Properties predicted by machine learning for known or invented materials

According to ML-r²SCAN+rVV10 with HSE06 band edges, monolayer ZrSe2 on ZrSiTe (remark: this method failed a lab check) has an n-type Schottky barrier of 0.28 eV.

At the ML model of a learned potential level, amorphous SiAlLaOx (Si:Al:La = 65:19:16) shows a ρ of 2.99 g/cm³.

At the ML-r2SCAN meta-GGA level, Li15Sb2P3O20 in Pnma (300 K) shows an isotope-pure lattice thermal conductivity (LTC) of 3.3 W m⁻¹ K⁻¹.

According to ML-HSE06 hybrid DFT, tellurium on the gallium site in Ca2Ga2GeTeS4 in I-42d (remark: further charges may be stable) has an E(0/1-) - E_VBM of 0.74 eV.

At the ML-r2SCAN meta-GGA level, a (100)-oriented surface of Ca2Cu3O4Cl2 in P21 (from the bulk band edges) shows a valence band maximum below the vacuum level of 5.32 eV.

According to ML-r2SCAN meta-GGA, Na2SrCdF6 in P21/c has a predicted VBM–CBM gap of 5.51 eV.

According to ML-HSE06 hybrid DFT, Sr3ZrO5 in P-4n2 has an optical dielectric constant of 3.53.

According to ML-RPBE, a (001)-oriented surface of TiPd6Be5 in Cmmm has a N adsorption energy (RPBE) of -0.63 eV.